None of the values below was calculated or measured; each is a machine-learned estimate of what the named method would yield. Some random noise has been added.

Evaluating the interfacial dopant segregation energy for the In_Si substitutional defect at the interface of a-Al₀.₇Ca₀.₃O₁.₃₅ on SiGe₃ (001) (remark: an idealized interface; a learned potential made the glass) with ML-r2SCAN meta-GGA gives -0.41 eV.
For reference, the ML-r2SCAN meta-GGA solute segregation energy (energy with the dopant at its preferred interface site less that with it in the semiconductor) for Ga on the Si sublattice at the junction of a-Sc₀.₉Al₀.₁O₁.₅ and Si (001) (remark: an idealized interface; a learned potential made the glass) is -0.1 eV.
The entry for interstitial Co at the interface of CoSi₂ (fluorite type) on Si (111) (remark: an idealized interface) records the ML-r2SCAN meta-GGA dopant segregation energy as about -2.12 eV.
The ML-r2SCAN meta-GGA result for the interfacial segregation energy (energy at the preferred interface site, taking the semiconductor interior as zero) of Zn on a host lattice site sitting between the TiAl (L10) film and the SiGe (001) surface (remark: an idealized interface) is -1.6 eV.
ML-r2SCAN meta-GGA puts the interface segregation energy (referenced to the dopant inside the semiconductor, negative if the best interface site attracts it) for Sn at a site normally held by Si at the interface of Si (001) with an overlayer of NbNi₃ (remark: an idealized interface) at -0.2 eV.
Note that the ML-r2SCAN meta-GGA interface segregation energy (lowest-energy interface site minus semiconductor bulk site) for substitutional Sb at the plane of contact between Bi and Ge (111) (remark: an idealized interface) is -0.81 eV.
The ML-r2SCAN meta-GGA solute segregation energy (energy with the dopant at its preferred interface site less that with it in the semiconductor) for an interface between a-SiO₂ and SiGe₃ (001) containing the Be-on-Si substitution (remark: an idealized interface; a learned potential made the glass) is -0.9 eV.
ML-r2SCAN meta-GGA predicts the segregation energy (final minus initial energy as the dopant leaves the semiconductor interior for the best interface site) for the Nb₃In/Si (111) interface with a single P atom replacing Si (remark: an idealized interface) to be about -0.8 eV.
The table lists the ML-r2SCAN meta-GGA segregation energy (energy change on moving the dopant from inside the semiconductor to its most stable interface site) for the Mo₃Si/Ge (001) interface with Al on a host lattice site (remark: an idealized interface) as -0.7 eV.
Going by ML-r2SCAN meta-GGA, the interface segregation energy (referenced to the dopant inside the semiconductor, negative if the best interface site attracts it) for the Er₂Pt/SiGe (110) heterointerface hosting one Pt atom in an interstitial position (remark: an idealized interface) should be -2.1 eV.
[ML-r2SCAN meta-GGA] The segregation energy (dopant energy at the best interface site minus that inside the semiconductor) for Te on the Si sublattice sitting between the TaPt₂ film and the Si (001) surface (remark: an idealized interface) is -1.80 eV.
The table lists the ML-r2SCAN meta-GGA segregation energy (minimum dopant energy over interface sites minus its energy within the semiconductor) for one Ge atom in place of a host Si atom at the buried interface of Au-covered Si (110) (remark: an idealized interface) as about 0.1 eV.
ML-r2SCAN meta-GGA bulk-to-interface segregation energy for one Mo atom in an interstitial position at the interface between Pt₂Ge and Si (111) (remark: an idealized interface): -2.30 eV.
